| compound | space group | case | theory | remark | result |
|---|---|---|---|---|---|
| Bi<sub>3</sub>Pt<sub>2</sub>Te<sub>2</sub> | C2/m | - | ML-r2SCAN+rVV10, from the Fermi surface | - | direction-averaged plasma frequency 3.8 eV |
| melt-quenched amorphous 54.2SiO<sub>2</sub>–18.7K<sub>2</sub>O–10.3Na<sub>2</sub>O–16.8GeO<sub>2</sub> (mol%) | - | - | ML-DFT-r2SCAN | a learned potential made the glass | low-frequency dielectric constant 6.3 |
| amorphous Si75Ca25 oxynitride with 72% N | - | - | ML-r2SCAN+rVV10 | a learned potential made the glass | density ρ 2.9 g cm⁻³ |
| Ag<sub>2</sub>AuZn<sub>6</sub> | C2/m | - | ML-DFT-PBEsol | - | B<sub>0</sub> 113 GPa |
| RbBe₂MoF₈ | R3̄, #148 | - | ML-r2SCAN+U | - | predicted VBM–CBM gap 4.9 eV |
| AgGaMg<sub>2</sub>S<sub>4</sub> | I-42m | - | an ML model of an optimally tuned hybrid with spin-orbit coupling | - | predicted VBM–CBM gap 4.0 eV |
| Ca<sub>3</sub>In<sub>2</sub>N<sub>4</sub> | R3 | Mn replacing In | ML-r2SCAN with HSE06 band edges | further charges may be stable | E(1+/0) - E<sub>VBM</sub> 1.3 eV |
| melt-quenched amorphous 66.3SnO<sub>2</sub>–26.5SiO<sub>2</sub>–5.1ZnO–2Ga<sub>2</sub>O<sub>3</sub> (mol%) | - | - | ML-r2SCAN+rVV10 | a learned potential made the glass | density ρ 5.3 g cm⁻³ |
| Al<sub>0.375</sub>Ga<sub>0.625</sub>As<sub>0.8125</sub>Sb<sub>0.1875</sub>/In<sub>0.625</sub>Al<sub>0.375</sub>P interface grown on InP(001) | - | - | ML-HSE06 + SOC | this method failed a lab check | conduction band offset (In<sub>0.625</sub>Al<sub>0.375</sub>P relative to Al<sub>0.375</sub>Ga<sub>0.625</sub>As<sub>0.8125</sub>Sb<sub>0.1875</sub>) 0.2 eV |
| ordered Hg<sub>0.5</sub>Cd<sub>0.5</sub>Se<sub>0.5</sub>S<sub>0.5</sub> | R3m | Se vacancy, under the most favorable growth conditions for the defect | ML-r2SCAN+rVV10 with HSE06 band edges | further charges may be stable | formation energy (E<sub>F</sub> = E<sub>g</sub>/2) 0.9 eV |
| Tl impurity in Ru at T = 900 K | - | - | ML-DFT-r2SCAN | - | free energy of solute segregation to grain boundaries -0.9 eV |
| O<sub>2</sub>RbTb | R-3m | - | ML-DFT-HSE06 | - | ε<sub>inf</sub> 3.3 |
| Ga2GeS | I-42d | Cr on Ga's site | ML-DD-RSH-CAM | further charges may be stable | E(1+/0) - E<sub>VBM</sub> 0.1 eV |
| ORuTe<sub>2</sub>YZn | P-62c | (11-22) facet | ML-r2SCAN+rVV10 | - | E<sub>surf</sub> 0.7 J/m² |
| Sr3La3MnTe8 | R-3m | - | ML-r2SCAN+rVV10 | - | formation enthalpy -1.7 eV/atom |
| FeN<sub>2</sub>Ti | R-3m | neutral N vacancy, at the N-rich extreme | ML-DFT-r2SCAN | - | E<sub>form</sub> 1.1 eV |
| amorphous Al40B30Si25Zr5 oxide | - | - | ML-DFT-r2SCAN | a learned potential made the glass | low-frequency dielectric constant 5.7 |
| ZrCr<sub>2</sub> contact to ZnO (10-10) | - | - | ML-DFT-r2SCAN | - | areal energy density of the interface -1.6 J/m² |
| C<sub>3</sub>H<sub>4</sub>KN<sub>3</sub>OMo<sub>3</sub> | P-1 | (101) facet, from the bulk band edges | ML-r2SCAN+rVV10 | - | ionization energy 4.0 eV |
| Cu<sub>2</sub>O<sub>7</sub>S<sub>11</sub>V<sub>8</sub>Y | I4/mmm | - | ML-r2SCAN+rVV10 | - | predicted VBM–CBM gap 0.0 eV |
| NiO<sub>3</sub>Zr | R-3 | - | ML-DFT-HSE06 | - | predicted VBM–CBM gap 5.1 eV |
| a-Hf<sub>0.8</sub>Nb<sub>0.2</sub>O<sub>2.1</sub>/SiGe | - | - | ML-r2SCAN with hybrid band edges | a learned potential made the glass; this method failed a lab check | conduction band offset (Hf<sub>0.8</sub>Nb<sub>0.2</sub>O<sub>2.1</sub> relative to SiGe) 1.3 eV |
| BaO<sub>6</sub>TiY<sub>2</sub> | P6<sub>3</sub>/mcm | H in an interstitial position | ML-DFT-HSE06 | further charges may be stable | E(1+/0) - E<sub>VBM</sub> 3.7 eV |
| BL FeNH<sub>3</sub>F<sub>3</sub> | - | - | ML-r2SCAN+rVV10 | this method failed a lab check | work of separation W<sub>sep</sub> 0.60 J/m² |
| Ba<sub>2</sub>Ca<sub>10</sub>Mg<sub>3</sub>N<sub>10</sub> | Pc | (112) facet | ML-r2SCAN+rVV10 | - | ionization energy 2.2 eV |
| AsCsSiTe | P-1 | (001) facet, from the bulk band edges | ML-DFT-HSE06 | - | ionization energy 4.1 eV |
| In<sub>16</sub>Te<sub>3</sub> | R-3m | - | ML-r2SCAN+D4 | - | formation enthalpy -0.1 eV/atom |
| YPb<sub>3</sub> contact to Si (001) | - | - | ML-DFT-r2SCAN | - | areal energy density of the interface 0.5 J/m² |
| amorphous Tb2O3 on 3C-SiC | - | - | ML-r2SCAN with hybrid band edges | a learned potential made the glass; this method failed a lab check; 4f levels left out | conduction band offset (Tb<sub>2</sub>O<sub>3</sub> relative to 3C-SiC) 2.6 eV |
| Zr (zirconium) | P6<sub>3</sub>/mmc | isolated Mg solute atom | ML-DFT-r2SCAN | - | E<sub>sol</sub> relative to the pure solute element 0.2 eV |
| CaMgSiS4 | Pnma | Ca and Si on each other's sites, charge: 0 | ML-DFT-r2SCAN | - | E<sub>f</sub> (close antisite pair) 3.4 eV |
| monoclinic ZrO<sub>2</sub> (110) covered by tetragonal PbTiO<sub>3</sub> (100) | - | - | ML-r2SCAN+rVV10 with HSE06 band edges | - | valence band offset (PbTiO<sub>3</sub> relative to ZrO<sub>2</sub>) 1.0 eV |